Values estimated by a neural network for possibly hypothetical materials (not simulated directly)

ML-r2SCAN+rVV10 run on CsYUS5 (space group Cmcm), (010) surface, from the bulk band edges finished: CBM depth below vacuum = 2.92 eV
ML-r2SCAN+U run on Mn(SO4)F (space group C2/c), (001) surface, from the bulk band edges finished: CBM depth below vacuum = 7.25 eV
ML-HSE06 run on Ba4HoLuTa2O12 (111) surface (space group Fm-3m), from the bulk band edges (remark: 4f levels left out) finished: CBM depth below vacuum = -1.14 eV
ML-r2SCAN+rVV10 run on Ga2SbP (101) surface (space group I-42d), from the bulk band edges finished: CBM depth below vacuum = 3.47 eV
ML-r²SCAN run on CaDy2O4 (calcium dysprosium oxide) (space group Fd-3m), (110)-oriented surface, from the bulk band edges (remark: 4f levels left out) finished: CBM depth below vacuum = 0.41 eV
ML-r2SCAN+rVV10 run on Mg4CdSe5 (magnesium cadmium selenide) (space group P3m1), (11-20)-oriented surface, from the bulk band edges finished: CBM depth below vacuum = 3.88 eV
ML-HSE06 run on Tl2Pb4O7 (thallium lead oxide) (space group P-1), (01-1)-oriented surface, from the bulk band edges finished: CBM depth below vacuum = 3.03 eV
ML-HSE06 run on RbC2OsO6 (010) surface (space group P2_1/c), from the bulk band edges finished: CBM depth below vacuum = 3.29 eV
ML-HSE06 run on CrH16Ga8O2Cl2 (space group P-1), (1-12) surface, from the bulk band edges finished: CBM depth below vacuum = 2.89 eV
ML-r²SCAN run on intermetallic RuGa2 (001) surface (space group Fddd), from the bulk band edges finished: CBM depth below vacuum = 3.85 eV
ML-HSE06 run on YAgHfS4 (yttrium silver hafnium sulfide) (space group Imma), (110)-oriented surface, from the bulk band edges finished: CBM depth below vacuum = 4.09 eV
ML-r²SCAN run on Nd10Y3Sc3O24 (neodymium yttrium scandium oxide) (space group P31m), (10-10)-oriented surface, from the bulk band edges (remark: 4f levels left out) finished: CBM depth below vacuum = 0.79 eV